Approximate values: calculated results with some random noise added.

Based on approximate HSE, the binding energy Eb for neutral pair from neutral constituents (isolated defects minus complex) for Sn on Si's site next to Te on Si's site in diamond cubic Si (Fd-3m) is estimated at about 0.5 eV.
For an oxygen divacancy (VO–VO) in beta-gallium(III) oxide (C2/m), we find the approximate HSE binding energy Eb for neutral pair from neutral constituents (isolated defects minus complex) to be about 0.47 eV.
Note that the approximate r²SCAN Em (3D) for diffusion of interstitial Sb in fluorite-type calcium fluoride (q = -1) (remark: The lowest form's or the saddle's largest moves, in the smaller cell and then in HSE06, add up to over 0.8 Å, so HSE06's value is less sure) is 0.8 eV.
Our approximate r²SCAN estimate of the binding energy Eb for C_Ga⁺ + Ca_Ga⁰ → (C_Ga–Ca_Ga)⁺ (isolated defects minus complex) for a Ca–C defect pair (CaGa–CGa) in gallium nitride is 1.37 eV.
Within the approximate r2SCAN+rVV10 with HSE06 band edges approximation, the barrier height for holes going from CaSe to Ba5Ta4O15 for the CaSe(100) [Fm-3m]/Ba5Ta4O15(0001) [P-3m1] heterojunction takes the value about 2.99 eV.
The table lists the approximate HSE donor level (0/+) below Ec for a Ti–Al defect pair (TiMg–AlMg) in magnesium oxide as about 0.0 eV.
For the segregation energy from bulk Si for Sb_Ge or Sb_Si at the interface between Si and the Si0.75Ge0.25(001) substrate (0.83×10¹⁴ cm⁻²) (remark: the alloy is an ordered stand-in), the approximate r²SCAN value is about 0.05 eV.
Note that the approximate HSE binding energy Eb for neutral pair from neutral constituents (isolated defects minus complex) for an Al–Al defect pair (AlZr–AlZr) in baddeleyite (zirconium dioxide) is about 2.1 eV.
When a N–Nb defect pair (N_i–Nb_Hf) in monoclinic hafnia (P21/c) (remark: Nb_Hf–N_i can rearrange into a lower defect) is treated with approximate HSE, the triple donor level (2+/3+) above Ev is about 1.24 eV.
The approximate r2SCAN+rVV10 with HSE06 band edges result for the barrier height for electrons going from AgCuS to Sr2TiO4 of the Sr2TiO4(001) [I4/mmm]/AgCuS(010) [Cmcm] heterojunction is about 0.4 eV.
